Machine-learning estimates, not calculations

{"formula": "4H-SiC", "case": "interstitial fluorine paired with a boron dopant on a carbon site", "xc": "surrogate HSE06", "binding energy of the complex for neutral pair from neutral constituents (positive if bound) [eV]": 3.18}
{"formula": "HfO2", "sg": "Pca21", "case": "Cu on Hf's site next to N on O's site", "xc": "estimated HSE06", "binding energy of the complex for neutral pair from neutral constituents (positive if bound) [eV]": 3.37}